Estimates from a network trained on simulations for known or invented materials.

Sr4InO5 (I4), In and Sr on each other's sites, charge: 0; ML-DFT (r2SCAN); total energy change on exchanging the positions of two nearby atoms 1.06 eV
orthorhombic NiNb3C4 (Immm, orthorhombic), Ni–Nb antisite pair, charge: 0; ML-DFT (r2SCAN); total energy change on exchanging the positions of two nearby atoms 3.06 eV
rhombohedral Zn9Ag2Sr (R-3m, rhombohedral), Zn–Ag antisite pair, charge: 0; ML-DFT (r2SCAN); total energy change on exchanging the positions of two nearby atoms 0.25 eV
tetragonal Co2SrAs2 (I4/mmm, tetragonal), As–Co antisite pair, charge: 0; ML-DFT (r2SCAN); total energy change on exchanging the positions of two nearby atoms 3.82 eV
rhombohedral ordered Sn0.5Ge0.5S (R3m, rhombohedral), Ge–Sn antisite pair, charge: 0; ML-r²SCAN+rVV10; total energy change on exchanging the positions of two nearby atoms 0.07 eV
Lu6WO12 (R-3), Lu and W on each other's sites, charge: 0; ML-DFT (r2SCAN); total energy change on exchanging the positions of two nearby atoms 1.86 eV
cubic HgNa (Pm-3m, cubic), Hg–Na antisite pair, charge: 0; ML-DFT (r2SCAN); total energy change on exchanging the positions of two nearby atoms 0.70 eV
tetragonal GaSc2Si2 (P4/mbm, tetragonal), Ga–Sc antisite pair, charge: 0; ML-DFT (r2SCAN); total energy change on exchanging the positions of two nearby atoms 2.56 eV
K2ZnSnTe4 (I-42m), Te and K on each other's sites, charge: 0; ML-r²SCAN+rVV10; total energy change on exchanging the positions of two nearby atoms 2.86 eV
monoclinic Pt8Fe2Mo (C2/m, monoclinic), Fe–Pt antisite pair, charge: 0; ML-DFT (r2SCAN); total energy change on exchanging the positions of two nearby atoms 0.11 eV
triclinic VNb2O5 (P1, triclinic), Nb–V antisite pair, charge: 0; ML-DFT (r2SCAN); total energy change on exchanging the positions of two nearby atoms 0.52 eV
orthorhombic ordered Al2Mo0.5W0.5O6 (Cmc2_1, orthorhombic), Al–Mo antisite pair, charge: 0; ML-DFT (r2SCAN); total energy change on exchanging the positions of two nearby atoms 1.50 eV